Estimated by a model fitted to DFT

orthorhombic Sr3SiO(100) with a hexagonal CdBr2(0001) overlayer by ML-predicted r2SCAN+rVV10 -> interfacial work of separation 0.67 J m-2
hexagonal Ru(10-10) with a cubic HoTl(100) overlayer by ML-predicted r2SCAN+rVV10 -> interfacial work of separation 4.15 J m-2